CaRa2Te3 (No. 164), vacancy on the Ca sublattice, Δμ at the growth limit of lowest defect ΔHf / ML-r2SCAN+rVV10 with HSE06 band edges (remark: further charges may be stable) / formation energy with Fermi level in mid gap: 1.26 eV
CdSiN2 (No. 33), Pd replacing Si / an ML model of the study of a defect (r2SCAN, against HSE06's band edges) (remark: further charges may be stable) / defect's formation energy in mid-gap, under the growth that favours it: 6.84 eV
In2Ag2Te3S (No. 5), Tb replacing Ag, Δμ at the growth limit of lowest defect ΔHf / ML-r2SCAN+rVV10 with HSE06 band edges (remark: further charges may be stable) / formation energy with Fermi level in mid gap: 2.48 eV
ZnCdS2 (No. 115), Dy replacing Cd, Δμ at the growth limit of lowest defect ΔHf / ML-r2SCAN with HSE06 band edges (remark: further charges may be stable) / formation energy with Fermi level in mid gap: 0.63 eV
Sr6ScAlB6O18 (No. 148), Zn replacing Sr, Δμ at the growth limit of lowest defect ΔHf / ML-r2SCAN with HSE06 band edges (remark: further charges may be stable) / formation energy with Fermi level in mid gap: 1.29 eV
Cd4Se3S (No. 31), interstitial N / an ML model of the study of a defect (r2SCAN, against HSE06's band edges) (remark: further charges may be stable) / defect's formation energy in mid-gap, under the growth that favours it: 4.19 eV
MoS2 (No. 194), N replacing S / an ML model of the study of a defect (r2SCAN+rVV10, against HSE06's band edges) (remark: further charges may be stable) / defect's formation energy in mid-gap, under the growth that favours it: 1.11 eV
cubic ScF3, Zr replacing Sc, Δμ at the growth limit of lowest defect ΔHf / ML-r2SCAN with HSE06 band edges (remark: further charges may be stable) / formation energy with Fermi level in mid gap: -2.17 eV
GaYBa2Te5 (No. 36), Y-on-Ga antisite defect, Δμ at the growth limit of lowest defect ΔHf / ML-r2SCAN+rVV10 with HSE06 band edges (remark: further charges may be stable) / formation energy with Fermi level in mid gap: 0.50 eV
ZrAgCsSeS2 (No. 11), vanadium replacing Se, Δμ at the growth limit of lowest defect ΔHf / ML-r2SCAN with HSE06 band edges (remark: further charges may be stable) / formation energy with Fermi level in mid gap: 2.29 eV
AlN (Fm-3m), B on N's site / an ML model of the study of a defect (r2SCAN, against HSE06's band edges) (remark: further charges may be stable) / defect's formation energy in mid-gap, under the growth that favours it: 4.07 eV
Sn2BeMgP4 (No. 82), Sn-on-Mg antisite defect, Δμ at the growth limit of lowest defect ΔHf / ML-r2SCAN with HSE06 band edges (remark: further charges may be stable) / formation energy with Fermi level in mid gap: 0.56 eV
BeSiAsP (No. 9), B replacing Si, Δμ at the growth limit of lowest defect ΔHf / ML-r2SCAN with HSE06 band edges (remark: further charges may be stable) / formation energy with Fermi level in mid gap: 0.77 eV
SiSeS (No. 14), Co replacing Si / an ML model of the study of a defect (r2SCAN+rVV10, against HSE06's band edges) (remark: further charges may be stable) / defect's formation energy in mid-gap, under the growth that favours it: 1.66 eV
Cu3PSe2S2 (No. 31), N replacing Se / an ML model of the study of a defect (r2SCAN, against HSE06's band edges) (remark: further charges may be stable) / defect's formation energy in mid-gap, under the growth that favours it: 1.79 eV
SnPt2Ti2Si (No. 6), Ag replacing Si, Δμ at the growth limit of lowest defect ΔHf / ML-r2SCAN with HSE06 band edges (remark: further charges may be stable) / formation energy with Fermi level in mid gap: 1.14 eV
Ca2HgSe3 (No. 9), N replacing Se, Δμ at the growth limit of lowest defect ΔHf / ML-r2SCAN with HSE06 band edges (remark: further charges may be stable) / formation energy with Fermi level in mid gap: 3.80 eV
Ag2AuPS4 (Fmm2), interstitial H / an ML model of the study of a defect (r2SCAN, against HSE06's band edges) (remark: further charges may be stable) / defect's formation energy in mid-gap, under the growth that favours it: 1.46 eV
BiLa3O6 (No. 148), interstitial Rh / an ML model of the study of a defect (r2SCAN, against HSE06's band edges) (remark: further charges may be stable) / defect's formation energy in mid-gap, under the growth that favours it: 3.21 eV
V2CdO6 (No. 12), Li replacing Cd, Δμ at the growth limit of lowest defect ΔHf / ML-r2SCAN with HSE06 band edges (remark: further charges may be stable) / formation energy with Fermi level in mid gap: 0.73 eV
AgInZrTe4 (Pnma), Ag vacancy, in the growth that favours it most / ML-r2SCAN with HSE06 band edges (remark: further charges may be stable) / formation energy with Fermi level in mid gap: 0.17 eV
KLi2AlSi4O10F2 (C2), F vacancy, in the growth that favours it most / ML-r2SCAN with HSE06 band edges (remark: further charges may be stable) / formation energy with Fermi level in mid gap: 0.42 eV
Ta3ScPb4O13 (No. 160), vacancy on the O sublattice, Δμ at the growth limit of lowest defect ΔHf / ML-r2SCAN with HSE06 band edges (remark: further charges may be stable) / formation energy with Fermi level in mid gap: -0.09 eV
MgZnNi2Se4 (P213), Ni on Se's site, in the growth that favours it most / ML-r2SCAN+rVV10 with HSE06 band edges (remark: further charges may be stable) / formation energy with Fermi level in mid gap: 2.48 eV
Ti2ZrPb3O9 (No. 8), Tl replacing Pb, Δμ at the growth limit of lowest defect ΔHf / ML-r2SCAN with HSE06 band edges (remark: further charges may be stable) / formation energy with Fermi level in mid gap: -0.09 eV
Ag16CuBe7Ge8S32 (I-4), S vacancy, in the growth that favours it most / ML-r2SCAN with HSE06 band edges (remark: further charges may be stable) / formation energy with Fermi level in mid gap: 0.84 eV
Si4Te5Se3 (No. 14), F replacing Te / an ML model of the study of a defect (r2SCAN+rVV10, against HSE06's band edges) (remark: further charges may be stable) / defect's formation energy in mid-gap, under the growth that favours it: 1.60 eV
AgMg2AlSe4 (I-42m), interstitial F, in the growth that favours it most / ML-r2SCAN+rVV10 with HSE06 band edges (remark: further charges may be stable) / formation energy with Fermi level in mid gap: 1.15 eV
In3PO4 (No. 173), interstitial Li, Δμ at the growth limit of lowest defect ΔHf / ML-r2SCAN with HSE06 band edges (remark: further charges may be stable) / formation energy with Fermi level in mid gap: 1.45 eV
Ga2O3 (C2/m), Mg on Ga's site, in the growth that favours it most / ML-r2SCAN with HSE06 band edges (remark: further charges may be stable) / formation energy with Fermi level in mid gap: 1.07 eV
Mg4Nb2O9 (P-3c1), interstitial Na / an ML model of the study of a defect (r2SCAN, against HSE06's band edges) (remark: further charges may be stable) / defect's formation energy in mid-gap, under the growth that favours it: 0.57 eV
Mg2Si2AsP3 (No. 5), C replacing P, Δμ at the growth limit of lowest defect ΔHf / ML-r2SCAN with HSE06 band edges (remark: further charges may be stable) / formation energy with Fermi level in mid gap: 2.12 eV